Sn in an hcp Co matrix (T = 600 K); ML-DFT-r2SCAN; free energy of segregation to grain boundaries -0.6 eV
Li in Co at 550 K; ML-DFT-r2SCAN; free energy of segregation to grain boundaries -0.2 eV
B in an hcp Co matrix (T = 600 K); ML-DFT-r2SCAN; free energy of segregation to grain boundaries -1.3 eV
P in Ti at 400 K; ML-DFT-r2SCAN; free energy of segregation to grain boundaries -0.7 eV
Co in the Ru matrix (T = 800 K); ML-DFT-r2SCAN; free energy of segregation to grain boundaries -0.3 eV
Mn in the Mo matrix (T = 900 K); ML-DFT-r2SCAN; free energy of segregation to grain boundaries -0.4 eV
H in Ru at 550 K; ML-DFT-r2SCAN; free energy of segregation to grain boundaries -0.5 eV
Y in the Ru matrix (T = 550 K); ML-DFT-r2SCAN; free energy of segregation to grain boundaries -1.1 eV
Nb in the Mo matrix (T = 700 K); ML-DFT-r2SCAN; free energy of segregation to grain boundaries -0.1 eV
S in the Al matrix (T = 800 K); ML-DFT-r2SCAN; free energy of segregation to grain boundaries -1.0 eV
Ta in the W matrix (T = 550 K); ML-DFT-r2SCAN; free energy of segregation to grain boundaries -0.2 eV
Y in the W matrix (T = 700 K); ML-DFT-r2SCAN; free energy of segregation to grain boundaries -1.9 eV
Au in the Cu matrix (T = 550 K); ML-DFT-r2SCAN; free energy of segregation to grain boundaries -0.3 eV
As in Mo at 900 K; ML-DFT-r2SCAN; free energy of segregation to grain boundaries -1.2 eV
Zn in the Pd matrix (T = 700 K); ML-DFT-r2SCAN; free energy of segregation to grain boundaries -0.1 eV
Cr in the Rh matrix (T = 750 K); ML-DFT-r2SCAN; free energy of segregation to grain boundaries -0.1 eV
In in the Mo matrix (T = 650 K); ML-DFT-r2SCAN; free energy of segregation to grain boundaries -0.9 eV
I in the Au matrix (T = 600 K); ML-DFT-r2SCAN; free energy of segregation to grain boundaries -0.7 eV
Zr in the Co matrix (T = 400 K); ML-DFT-r2SCAN; free energy of segregation to grain boundaries -1.0 eV
Rh in the Ru matrix (T = 500 K); ML-DFT-r2SCAN; free energy of segregation to grain boundaries -0.2 eV
W in the Pt matrix (T = 600 K); ML-DFT-r2SCAN; free energy of segregation to grain boundaries 0.0 eV
V in the Al matrix (T = 600 K); ML-DFT-r2SCAN; free energy of segregation to grain boundaries -0.2 eV
Li in the Cu matrix (T = 500 K); ML-DFT-r2SCAN; free energy of segregation to grain boundaries -0.3 eV
Sr in the Cu matrix (T = 400 K); ML-DFT-r2SCAN; free energy of segregation to grain boundaries -2.0 eV